ML-r2SCAN with HSE06 band edges predicts that Mg incorporated on the O sublattice in CuSiO3 (copper metasilicate) [Pbca] (in the growth that favours it most) (remark: further charges may be stable) has a defect formation enthalpy with the Fermi energy at midgap of 4.66 eV.

ML-r2SCAN with HSE06 band edges gives the Rh vacancy in Sc3Al2Rh3O12 [C2] (in the growth that favours it most) (remark: further charges may be stable) a defect formation enthalpy with the Fermi energy at midgap of 0.98 eV.

ML-r2SCAN with HSE06 band edges gives antisite S on the Ti sublattice in TiS2 (titanium disulfide) [P1] (in the growth that favours it most) (remark: further charges may be stable) a defect formation enthalpy with the Fermi energy at midgap of 1.88 eV.

ML-r2SCAN with HSE06 band edges gives Zn incorporated on the Sb sublattice in SbAl2As3 [Cc] (in the growth that favours it most) (remark: further charges may be stable) a defect formation enthalpy with the Fermi energy at midgap of 0.68 eV.

ML-r2SCAN+rVV10 with HSE06 band edges predicts that N incorporated on the S sublattice in ZrSnS3 [Pnma] (in the growth that favours it most) (remark: further charges may be stable) has a defect formation enthalpy with the Fermi energy at midgap of 1.02 eV.

ML-r2SCAN with HSE06 band edges predicts that the S vacancy in Al2Ag2SeS3 [P-1] (in the growth that favours it most) (remark: further charges may be stable) has a defect formation enthalpy with the Fermi energy at midgap of 1.94 eV.

ML-r2SCAN with HSE06 band edges predicts that Dy incorporated on the Cu sublattice in Cu2AlBTe4 [I-4] (in the growth that favours it most) (remark: further charges may be stable) has a defect formation enthalpy with the Fermi energy at midgap of 4.20 eV.

ML-r2SCAN with HSE06 band edges gives an interstitial H atom in Bi2MoO6 [Pca21] (in the growth that favours it most) (remark: further charges may be stable) a defect formation enthalpy with the Fermi energy at midgap of -0.20 eV.

ML-r2SCAN+rVV10 with HSE06 band edges gives S on Cl's site in Ir2RhCl3O3 [Immm] (in the growth that favours it most) (remark: further charges may be stable) a defect formation enthalpy with the Fermi energy at midgap of 0.68 eV.

ML-r2SCAN with HSE06 band edges predicts that Cr incorporated on the Ta sublattice in SrGaTaO5 [C2/c] (in the growth that favours it most) (remark: further charges may be stable) has a defect formation enthalpy with the Fermi energy at midgap of 0.96 eV.

ML-r2SCAN+rVV10 with HSE06 band edges predicts that Ca incorporated on the K sublattice in K2AuP [Cmcm] (in the growth that favours it most) (remark: further charges may be stable) has a defect formation enthalpy with the Fermi energy at midgap of 0.35 eV.

ML-r2SCAN with HSE06 band edges predicts that I incorporated on the O sublattice in HfTiO4 (hafnium titanate) [P2/c] (in the growth that favours it most) (remark: further charges may be stable) has a defect formation enthalpy with the Fermi energy at midgap of 2.77 eV.

ML-r2SCAN with HSE06 band edges predicts that Mg incorporated on the Cu sublattice in wurtz-stannite Cu2CdSiSe4 (in the growth that favours it most) (remark: further charges may be stable) has a defect formation enthalpy with the Fermi energy at midgap of 0.68 eV.

ML-r2SCAN with HSE06 band edges predicts that Nb incorporated on the U sublattice in Li4UO5 [I4/m] (in the growth that favours it most) (remark: further charges may be stable) has a defect formation enthalpy with the Fermi energy at midgap of 1.31 eV.

ML-r2SCAN with HSE06 band edges gives Nd incorporated on the Zn sublattice in MgZn7O8 [P3m1] (in the growth that favours it most) (remark: further charges may be stable) a defect formation enthalpy with the Fermi energy at midgap of -0.03 eV.

ML-r2SCAN with HSE06 band edges gives antisite Ac on the Na sublattice in Na3AcSb2 [P-3m1] (in the growth that favours it most) (remark: further charges may be stable) a defect formation enthalpy with the Fermi energy at midgap of 0.03 eV.

ML-r2SCAN+rVV10 with HSE06 band edges predicts that In incorporated on the Cd sublattice in Mg2CdSe3 [Cc] (in the growth that favours it most) (remark: further charges may be stable) has a defect formation enthalpy with the Fermi energy at midgap of -0.23 eV.

ML-r2SCAN+rVV10 with HSE06 band edges gives Mg on Al's site in InAlSb2 [R3m] (in the growth that favours it most) (remark: further charges may be stable) a defect formation enthalpy with the Fermi energy at midgap of 0.01 eV.

an ML model of the study of a defect (r2SCAN, against HSE06's band edges) gives an interstitial Ge atom in Cu2CdSiS4 [I-42m] (remark: further charges may be stable) a defect formation energy at mid-gap under the most favorable growth conditions of 3.45 eV.

ML-r2SCAN with HSE06 band edges predicts that Ag incorporated on the Cd sublattice in Cd5OS4 [I-4m2] (in the growth that favours it most) (remark: further charges may be stable) has a defect formation enthalpy with the Fermi energy at midgap of 1.45 eV.

ML-r2SCAN with HSE06 band edges predicts that N on S's site in Al5As3S3 [Pmm2] (in the growth that favours it most) (remark: further charges may be stable) has a defect formation enthalpy with the Fermi energy at midgap of 1.77 eV.

an ML model of the study of a defect (r2SCAN, against HSE06's band edges) predicts that antisite O on the N sublattice in Si2ON2 (disilicon dinitride oxide) [P1] (remark: further charges may be stable) has a defect formation energy at mid-gap under the most favorable growth conditions of 1.15 eV.

an ML model of the study of a defect (r2SCAN, against HSE06's band edges) predicts that Nd incorporated on the Pt sublattice in Pt2ZrTiO6 [I4mm] (remark: further charges may be stable) has a defect formation energy at mid-gap under the most favorable growth conditions of 2.02 eV.

an ML model of the study of a defect (r2SCAN+rVV10, against HSE06's band edges) predicts that O incorporated on the Sb sublattice in In7LaSb8 [F-43m] (remark: further charges may be stable) has a defect formation energy at mid-gap under the most favorable growth conditions of 2.54 eV.